crystal & space group & method & long-wavelength limit of the optical refractive index n_∞ \\
\hline
SrTa10VO19 & #62 & ML-r2SCAN shifted to the HSE06 gap & 2.9 \\
Cs2PoCl6 & #225 & ML-r2SCAN+rVV10 shifted to the HSE06 gap & 1.9 \\
Fr3NaCr2O8 & #164 & ML-r2SCAN shifted to the HSE06 gap & 1.9 \\
CaMgPO3N & #62 & ML-r2SCAN shifted to the HSE06 gap & 1.7 \\
FrLaMgSe3 & Cmcm & ML-r2SCAN+rVV10 shifted to the HSE06 gap & 2.2 \\
ordered Sr1.5Ca0.5TiO4 & #99 & ML-r2SCAN+U shifted to the HSE06 gap & 2.1 \\
NaAm(TiO3)2 & Pmc21 & ML-r2SCAN shifted to the HSE06 gap & 2.2 \\
Hf3ZrTi3GeO16 & #194 & ML-r2SCAN shifted to the HSE06 gap & 2.1 \\
BaYAgS3 & #139 & ML-r2SCAN+rVV10 shifted to the HSE06 gap & 2.4 \\
AcB2Pb3Br12 & #65 & ML-r2SCAN shifted to the HSE06 gap + spin-orbit coupling & 2.1 \\
Ag2SiSe3 & #36 & ML-r2SCAN shifted to the HSE06 gap & 2.7 \\
Ti4Se3S9O32 & #163 & ML-r2SCAN shifted to the HSE06 gap & 1.9 \\
MgMnSi4O10 & P4/ncc & ML-r2SCAN+U shifted to the HSE06 gap & 1.57 \\
GaB20Mo3H14O19 & #5 & ML-r2SCAN+rVV10 shifted to the HSE06 gap & 1.9 \\
ordered K0.4Na0.6Br & #12 & ML-r2SCAN+rVV10 shifted to the HSE06 gap & 1.6 \\
KLuW2O8 & C2/c & ML-r2SCAN shifted to the HSE06 gap & 2.1 \\
NH4CH2NS2 & #29 & ML-r2SCAN+rVV10 shifted to the HSE06 gap & 1.9 \\
InLa2CrS6 & #12 & ML-r2SCAN shifted to the HSE06 gap & 2.8 \\
BiBSe3O9 & #14 & ML-r2SCAN shifted to the HSE06 gap & 1.9 \\
S3H12F3N & #1 & ML-r2SCAN+rVV10 shifted to the HSE06 gap & 1.54 \\
Tl5HBr4 & I4/mmm & ML-r2SCAN+rVV10 shifted to the HSE06 gap & 2.3 \\
Pb(SCN)Cl & #62 & ML-r2SCAN shifted to the HSE06 gap + spin-orbit coupling & 2.2 \\
Hf3SnO8 & #1 & ML-r2SCAN shifted to the HSE06 gap & 2.0 \\
MgIn2Te4 & P-42m & ML-r2SCAN+rVV10 shifted to the HSE06 gap & 2.8 \\
Ca7CuZn8O16 & #31 & ML-r2SCAN shifted to the HSE06 gap & 1.9 \\
MgCl2 & #164 & ML-r2SCAN+rVV10 shifted to the HSE06 gap & 1.7 \\
FrAgTe2S2 & C2/m & ML-r2SCAN+rVV10 shifted to the HSE06 gap & 2.7 \\
C6H12PbTiO12 & #15 & ML-r2SCAN+U+rVV10 shifted to the HSE06 gap & 1.7 \\
ZnHf4(PO4)6 & #7 & ML-r2SCAN shifted to the HSE06 gap & 1.6 \\
EuTiO3Cl & #12 & ML-r2SCAN shifted to the HSE06 gap & 2.0 \\
BiNbO4 & #15 & ML-r2SCAN shifted to the HSE06 gap & 2.4 \\
Ca4Sb2S & #139 & ML-r2SCAN shifted to the HSE06 gap & 2.8 \\